# Properties predicted by machine learning for materials that may not exist

amorphous SiO2/HfO2 interface with 3.6×10¹⁴ actinium atoms per cm² added as an oxide layer; ML-r²SCAN (remark: a learned potential made the glass; this method failed a lab check; the HfO2 is largely crystalline); ΔVt: -0.599 V
crystalline V3Os/a-ZrO2 interface; ML-r²SCAN (remark: a learned potential made the glass; this method failed a lab check); WF_eff: 3.91 eV
monoclinic CaBeZn8O10 (space group Cm); ML-r²SCAN; predicted E_g: 1.64 eV
rhombohedral Lu2Zr5O13 (space group R3), neutral O-site vacancy, O-rich; ML-r²SCAN; E_form: 6.20 eV